Estimated by a model fitted to DFT

ML-predicted r2SCAN+rVV10 predicts that Im-3m Fe (100) with a P4/nmm TaMoN (001) overlayer has a work of separation W_sep of 2.46 J/m².
ML-predicted r2SCAN+rVV10 gives Pm-3m VRh3(100) on P-4m2 CdZnTe2(100) [zincblende (110)] (remark: this method failed a lab check: work of separation) a work of separation W_sep of 2.23 J/m².
ML-predicted r2SCAN+rVV10 gives P-1 CaGe2O5 (100) with a Pnnm RuSb2 (110) overlayer a work of separation W_sep of 0.54 J/m².
ML-predicted r2SCAN+rVV10 gives I-42d AgAlTe2 (110) with a P4/nmm InBi (102) overlayer (remark: this method failed a lab check: work of separation) a work of separation W_sep of 0.4 J/m².
ML-predicted r2SCAN+rVV10 gives Fm-3m NbN (100) with a Fm-3m DyH2 (111) overlayer a work of separation W_sep of 2.1 J/m².
ML-predicted r2SCAN+rVV10 gives Pm-3m ScRh3(100) on P-62m SrP(10-10) (remark: this method failed a lab check: work of separation) a work of separation W_sep of 3.06 J/m².
ML-predicted r2SCAN+rVV10 predicts that Pm-3m HoTl(111) on Fm-3m Al(111) has a work of separation W_sep of 1.88 J/m².
ML-predicted r2SCAN+rVV10 gives Pnma IrSi(010) on C2/m Nb6C5(11-1) a work of separation W_sep of 3.46 J/m².
ML-predicted r2SCAN+rVV10 predicts that Pnma Ru2Si(100) on Im-3m Mo(110) has a work of separation W_sep of 5.12 J/m².
ML-predicted r2SCAN+rVV10 gives P6_3/mmc RhTe (10-11) with a P6_3/mcm Hf5Si3 (0001) overlayer a work of separation W_sep of 3.92 J/m².
ML-predicted r2SCAN+rVV10 gives P6_3/mmc Mg (10-10) with a P6_3/mmc Ru (10-10) overlayer a work of separation W_sep of 3.41 J/m².
ML-predicted r2SCAN+rVV10 gives Fm-3m Cu (100) with a P2_1/m TaSe3 (10-2) overlayer a work of separation W_sep of 1.42 J/m².
ML-predicted r2SCAN+rVV10 gives Pbcn V2C(110) on Fm-3m BaF2(110) (remark: this method failed a lab check: work of separation) a work of separation W_sep of 1.28 J/m².
ML-predicted r2SCAN+rVV10 gives Pm-3m LaMg (111) with a Fd-3m MgCu2 (111) overlayer a work of separation W_sep of 2.49 J/m².
ML-predicted r2SCAN+rVV10 predicts that P-6m2 WC (10-10) with a P4_2/mnm RuO2 (100) overlayer has a work of separation W_sep of 2.38 J/m².
ML-predicted r2SCAN+rVV10 gives F-43m AlP (110) with a Pnma CaTiO3 (001) overlayer a work of separation W_sep of 1.74 J/m².
ML-predicted r2SCAN+rVV10 gives I4/mmm Rb2CaH4 (001) with a P4_2/mnm CrO2 (100) overlayer (remark: this method failed a lab check: work of separation) a work of separation W_sep of 0.83 J/m².
ML-predicted r2SCAN+rVV10 predicts that Fm-3m YN (100) with a Pbcn V2C (110) overlayer (remark: this method failed a lab check: work of separation) has a work of separation W_sep of 2.35 J/m².
ML-predicted r2SCAN+rVV10 gives Imm2 SrSi6N8 (010) with a Cmce KO (111) overlayer a work of separation W_sep of 0.53 J/m².
ML-predicted r2SCAN+rVV10 gives C2/m TaSb2(10-1) on I4/m Ti4O5(101) a work of separation W_sep of 2.03 J/m².
ML-predicted r2SCAN+rVV10 predicts that P6_3/mcm Ti5Si3 (10-10) with a Fm-3m ZrB12 (110) overlayer has a work of separation W_sep of 5.26 J/m².
ML-predicted r2SCAN+rVV10 predicts that Immm RbO (001) with a P4_2/mnm IrO2 (101) overlayer (remark: this method failed a lab check: work of separation) has a work of separation W_sep of 0.57 J/m².
ML-predicted r2SCAN+rVV10 gives Pbam Ca2SnO4 (111) with a Cmcm CrB (010) overlayer (remark: this method failed a lab check: work of separation) a work of separation W_sep of 2.05 J/m².
ML-predicted r2SCAN+rVV10 predicts that Pm-3n V3Si(100) on F-43m GaN(100) (remark: this method failed a lab check: work of separation) has a work of separation W_sep of 5.1 J/m².